Machine-learning estimates for known or invented materials.

| Crystal | Method | Remark | Result |
|---|---|---|---|
| LaGaO3/PbZrxHf1−xO3 (x = 0.5) heterojunction, pseudomorphic on KTa0.25Nb0.75O3(001) | an ML model of a dielectric-dependent hybrid + spin-orbit coupling | this method failed a lab check | valence band offset (LaGaO3 relative to PbZr0.5Hf0.5O3) -0.78 eV |
| PbHfxTi1−xO3 (x = 0.25)/LaAlxLu1−xO3 (x = 0.5) heterojunction, pseudomorphic on LaAl0.75Lu0.25O3(001) | an ML model of a dielectric-dependent hybrid + spin-orbit coupling | this method failed a lab check | valence band offset (PbHf0.25Ti0.75O3 relative to LaAl0.5Lu0.5O3) 0.91 eV |
| β-Al0.5In0.25Ga1.25O3/β-Al1.5In0.25Ga0.25O3 on β-Al0.75In0.5Ga0.75O3(010) | an ML model of a dielectric-dependent hybrid + spin-orbit coupling | this method failed a lab check | valence band offset (β-Al0.5In0.25Ga1.25O3 relative to β-Al1.5In0.25Ga0.25O3) 0.31 eV |
| KNbO3/Y0.5Bi0.5Al0.25Sc0.75O3 heterojunction, pseudomorphic on Y0.5Bi0.5Al0.25Sc0.75O3(001) | an ML model of a dielectric-dependent hybrid + spin-orbit coupling | this method failed a lab check | valence band offset (KNbO3 relative to Y0.5Bi0.5Al0.25Sc0.75O3) -0.97 eV |